A fitted model's guesses for possibly hypothetical materials (not first-principles results).

ML-r²SCAN run on Ra3YO4 in I4/mmm finished: ε″ (interband, 5 eV) = 1.4
ML-r²SCAN run on hexagonal Sc8CuGa3 in P6_3mc finished: ε″ (interband, 5 eV) = 7.3
ML-r²SCAN run on cubic Ir6PdAs in Pm-3 finished: ε″ (interband, 5 eV) = 9
ML-r²SCAN run on Zr5Al7InNi in P1 finished: ε″ (interband, 5 eV) = 12
ML-r²SCAN run on tetragonal ordered Zr0.5Hf0.5Rh in P4/mmm finished: ε″ (interband, 5 eV) = 14
ML-r²SCAN run on orthorhombic Mg5B in Cmmm finished: ε″ (interband, 5 eV) = 1.0
ML-r²SCAN+rVV10 run on monoclinic Ca3Nb2Bi4 in C2/m finished: ε″ (interband, 5 eV) = 9
ML-r²SCAN run on tetragonal CaZn9Al2 in I4_1/amd finished: ε″ (interband, 5 eV) = 3.1
ML-r²SCAN run on La3Cu2 in C2/m finished: ε″ (interband, 5 eV) = 5.2
ML-r²SCAN+rVV10 run on monoclinic La4IrSe2Te in P2/m finished: ε″ (interband, 5 eV) = 9
ML-r²SCAN run on orthorhombic Zr3Ni4Mg2 in Aem2 finished: ε″ (interband, 5 eV) = 7.2
ML-r²SCAN run on Ca2LaGa7 in P-4m2 finished: ε″ (interband, 5 eV) = 6.5